# Values estimated by a neural network for known or invented materials (not calculations)

Calculations on ScP2S7 in Fddd with ML-r2SCAN+rVV10 yield a mh* along c of 2.63 m0.
With ML-DFT (r2SCAN), we obtain for BaY2BeS5 in I4/mcm a mh* along c of 0.71 m0.
Calculations on Mg2Cu2KP3O12 in P-1 with ML-DFT (r2SCAN) yield a mh* along c of 9.4 m0.
Calculations on Na4MgB2O6 in Pnnm with ML-DFT (r2SCAN) yield a mh* along c of 9.6 m0.
With ML-DFT (r2SCAN), we obtain for Cs3AcV2S8 in P-3m1 a mh* along c of 4.0 m0.
Calculations on BaSn2GeTe4 in C2221 with ML-DFT (r2SCAN) yield a mh* along c of 0.263 m0.
With ML-r2SCAN+rVV10, we obtain for RaSrMnS3 in Cmcm a mh* along c of 3.3 m0.
Calculations on SrScInCuO5 in P21/c with ML-DFT (r2SCAN) yield a mh* along c of 2.41 m0.
With ML-DFT (r2SCAN), we obtain for Yb2Te4S11 in C2/c a mh* along c of 1.72 m0.
Calculations on GaCrO3 in R-3 with ML-r2SCAN+U yield a mh* along c of 5.2 m0.
With ML-DFT (r2SCAN), we obtain for NdTeF in P4/nmm a mh* along c of 3.9 m0.
Calculations on SnZn2MgBa2F12 in C2/c with ML-DFT (r2SCAN) yield a mh* along c of 6.5 m0.
With ML-DFT (r2SCAN), we obtain for Cd3NiPb4O8 in R-3m a mh* along c of 1.08 m0.
With ML-r2SCAN+U, we obtain for AlMn3Sc3AsO13 in P-6m2 a mh* along c of 5.6 m0.
With ML-DFT (r2SCAN), we obtain for SrRaAs2O7 in P21 a mh* along c of 9.6 m0.
Calculations on CrLa5Se8 in I-4 with ML-r2SCAN+rVV10 yield a mh* along c of 4.5 m0.
With ML-DFT (r2SCAN), we obtain for OsK3H7 in Fmm2 a mh* along c of 27.8 m0.
Calculations on ordered AlAs0.8P0.2 in C2 with ML-r2SCAN+rVV10 yield a mh* along c of 0.66 m0.
With ML-DFT (r2SCAN), we obtain for GaP3O9 in Cc a mh* along c of 4.7 m0.
With ML-r2SCAN+U, we obtain for CuCs2Br4 in Pnma a mh* along c of 5.0 m0.
Calculations on WCl5Bi in Pna21 with ML-r2SCAN+U yield a mh* along c of 6.3 m0.
With ML-DFT (r2SCAN), we obtain for AlScCaS4 in Cmcm a mh* along c of 0.92 m0.
With ML-r2SCAN+rVV10, we obtain for C6H16K2Cl4N2 in P21/c a mh* along c of 8.0 m0.
With ML-DFT (r2SCAN), we obtain for AuNaF3 in Pmmn a mh* along c of 3.8 m0.